Machine-learning estimates, not calculations

- P4/mmm FePd(101) on Cmcm CaPtO3(001): surrogate r2SCAN+rVV10 (remark: this method failed a lab check: work of separation) work of separation W_sep 1.74 J/m2
- orthorhombic BiVO4(010) covered by tetragonal MoO2(100): surrogate r2SCAN+rVV10 (remark: this method failed a lab check: work of separation) work of separation W_sep 1.06 J/m2
- interface between Be(0001) and VB(111): surrogate r2SCAN+rVV10 (remark: this method has passed no lab check, and failed one on pairs that react) work of separation W_sep 4.33 J/m2
- W(110) on B-ended AlB2(0001) (aluminium diboride structure): surrogate r2SCAN+rVV10 (remark: this method has passed no lab check, and failed one on pairs that react) work of separation W_sep 5.14 J/m2